These calculated values have been blurred a little, so none is exact.

Approximate DFT-HSE06 puts the complex binding energy for Fermi energy at mid-gap (positive means attraction) for the complex formed by Mg replacing Zn and the H interstitial in zincite (OZn) at about -0.1 eV.
Applied to a film of C49-TiSi2 on InAs(110) (remark: this method failed a lab check: a barrier's change between two contacts on one III–V crystal; this method failed a lab check: a barrier's change between two nitrides or other such compounds on Si or Ge), approximate r²SCAN with HSE06 band edges gives the n-SBH as -0.33 eV.
The approximate r²SCAN (VASP, on a learned potential's structure, cutoff ev: 450, mesh ang: 32) number for the grain boundary segregation energy per defect of a Σ13(510) GB in Cu with C_i (site 1) + O_Cu (roomy site) + vacancy (tight site) is about -0.9 eV.
If approximate r²SCAN+rVV10 with HSE06 band edges is used for 1L-WSTe/1L-PtS2 (remark: unreliable, as it has next to no gap; this method failed a lab check: barrier for holes), the resulting valence band lineup (PtS2 measured from WSTe) is -2.14 eV.
With exchange and correlation described by approximate DFT-HSE06, the complex binding energy for neutral pair from neutral constituents (positive means attraction) for Sb on Sn's site next to a vacancy of Sn in rutile SnO2 (P42/mnm) (remark: the host may rearrange around Sb_Sn–v_Sn(0); Sb_Sn–v_Sn can rearrange into a lower defect; v_Sn(0) can rearrange into a lower defect; the host may rearrange around v_Sn(0); v_Sn can rearrange into a lower defect) is about 1.8 eV.
The approximate DFT-HSE06 result for the barrier to migration along the (0 0 1) plane of Cr migration by the interstitial mechanism in SnO (P4/nmm, tetragonal, charge +1, unpaired electrons: 3) (remark: If the spin changes on the way, to 5 unpaired electrons, the barrier in r2SCAN could be as low as 1.24 eV; If the spin changes on the way, to 5 unpaired electrons, the barrier in HSE06 could be as low as 1.06 eV) is about 1.7 eV.
Method: approximate HSE06 + SOC; property: valence band lineup (InP measured from GaAs0.4375Sb0.5625); structure: the InP/GaAsSb (56.25% Sb) interface (substrate: InP(001)); value: -0.79 eV.
Here the relative solute energy in bulk GaAs (solute in bulk Ge taken as zero) for the Na interstitial at the interface between GaAs and the Ge(110) substrate (1.46×10¹⁴ per cm²) is given by approximate DFT-HSE06 as about 0.08 eV.
This section concerns diffusion of the In_Zn-v_Zn complex in OZn (P6_3mc, wurtzite, q=-1), whose maximum saddle-point energy of jumps in which the solute moves in approximate DFT-HSE06 is 0.91 eV.
The value we adopt for the approximate DFT-r2SCAN complex binding energy for (Ga_Mg–Li_Mg)′′ from Ga_Mg′ + Li_Mg′ (positive means attraction) of the complex formed by Ga replacing Mg and Li replacing Mg in MgO (Fm-3m) is about -0.8 eV.
Modelling the orthorhombic KNbO3(010)/monoclinic Pb2O3(100) interface with approximate r²SCAN+rVV10 with HSE06 band edges, one finds that the conduction band lineup (KNbO3 measured from Pb2O3) is about -0.1 eV.
The table lists the approximate DFT-HSE06 metastable (3+/4+) transition level below the conduction band for the complex formed by B replacing Mg and N replacing O in periclase (MgO) (remark: B_Mg–N_O(+4) has rearranged away from the named sites; B_Mg–N_O(+4) may not be converged) as about 5.41 eV.
As for Ga substituting for Ge in plane 2 at the interface of amorphous Ti0.33(Si,Ge)0.67 on Si0.5Ge0.5 (site 4, with 1 Ti, 3 Ge and 1 Si neighbors, sample 4), the E_seg (bulk → site) with approximate r²SCAN (VASP, relaxed) comes out at -0.79 eV.
Evaluating the maximum saddle-point energy of jumps in which the solute moves for diffusion of the Ge_Ti-v_Ti complex in O2Ti (I4_1/amd, anatase, q=-4) (remark: The r2SCAN search in 96 sites also met a path whose top is at only about 2.0 eV) with approximate DFT-r2SCAN gives 1.8 eV.
With the approximate DFT-r2SCAN functional, the E_seg (relative to bulk Si0.5Ge0.5) for B_Ge or B_Si at the Si0.5Ge0.5/Ge(001) heterointerface (0.78×10¹⁴ per cm²) (remark: the alloy is an ordered stand-in) works out to -0.17 eV.
The segregation energy at the most favorable site for Ga solute in Au at 650 K, according to approximate DFT-r2SCAN, is about -0.4 eV.
